Surrogate-model predictions

Q: What does estimated HSE06 give for the Mn_Al-V_Al pair in wurtzite AlN [P63mc] (remark: shallow levels aren't counted)?
A: The transition level below conduction band (+1/0) is 4.16 eV.

Q: What does surrogate HSE06 give for Al at a B site paired with substitutional Se on the N sublattice in cubic BN (remark: shallow levels aren't counted)?
A: The +1/-1 transition level relative to the CBM (downward) is 0.45 eV.